Learned estimates of DFT results for materials that may not exist:

With ML-r²SCAN+rVV10 with HSE06 band edges, we obtain for NiSb$_{2}$(010) on top of MgTe$_{2}$(100) (remark: this method failed a lab check) an electron barrier of 1.06 eV.
With ML-r²SCAN+rVV10, we obtain for the W(110)/rock salt-structured TaN(110) interface (remark: this method failed a lab check) a work of separation of 4.81 J/m².
Calculations on amorphous GeSiSbTe (atomic ratio Ge:Si:Sb:Te = 15:14:26:45) with ML-HSE06 hybrid DFT (remark: a learned potential made the glass) yield a predicted gap without tail states of 1.33 eV.
With ML-r2SCAN meta-GGA, we obtain for Hf$_{9}$Ge$_{4}$S in P6$_{3}$/mmc, No. 194 a predicted band gap of 0.00 eV.